Surrogate-model predictions

formula, theory, remark, work of separation [J/m^2]
hexagonal Ru (10-10)/tetragonal Pd4Se (100), estimated r2SCAN+rVV10, -, 4.2
monoclinic MoO2 (10-1)/tetragonal Ba2ZrO4 (110), estimated r2SCAN+rVV10, this method failed a lab check: work of separation, 1.56
hexagonal Ti (10-10)/orthorhombic MoP2 (010), estimated r2SCAN+rVV10, -, 4.21
Im-3m Li(110) on Fd-3m Bi2Ir2O7(110), estimated r2SCAN+rVV10, -, 2.96